# Values estimated by a neural network for real and hypothetical materials

Within ML-r2SCAN, CoN3Nb2 (space group P6_3/mcm) is found to have a bulk modulus of 283 GPa.